Neural-network predictions for possibly hypothetical materials (not calculations):

triclinic C₅H₇ClO₂Pd [No. 2] by ML-r²SCAN+rVV10 → electron effective mass 7 mₑ
tetragonal Ag₂CaSiS₄ [No. 121] by ML-r2SCAN → electron effective mass 0.27 mₑ
trigonal Sc₁₅In₃₂SbO₇₂ [No. 143] by ML-r²SCAN+U → electron effective mass 0.4 mₑ
trigonal K₂Bi₂CeTe₆ (potassium bismuth cerium telluride) [No. 156] by ML-r²SCAN+rVV10 → electron effective mass 31 mₑ
rhombohedral CdInSbTe [No. 160] by ML-r2SCAN → electron effective mass 0.05 mₑ
Sr3WO4Br2 [Amm2] by ML-r2SCAN → electron effective mass 1.5 mₑ
cubic Ba₄Al₆O₁₂Se [No. 217] by ML-r2SCAN → electron effective mass 0.4 mₑ
monoclinic KAgBiCl₅ (potassium silver bismuth chloride) [No. 15] by ML-r²SCAN+rVV10 → electron effective mass 1.1 mₑ
rhombohedral ordered W₀.₅Mo₀.₅O₃ [No. 160] by ML-r2SCAN → electron effective mass 1.1 mₑ
ZnMgS2 [Pna21] by ML-r²SCAN, without spin-orbit coupling, over all directions → electron effective mass 0.24 mₑ
monoclinic Sr₆ScO₇Cl [No. 12] by ML-r²SCAN+rVV10 → electron effective mass 0.7 mₑ
triclinic ScPSe₄ [No. 2] by ML-r²SCAN+rVV10 → electron effective mass 0.9 mₑ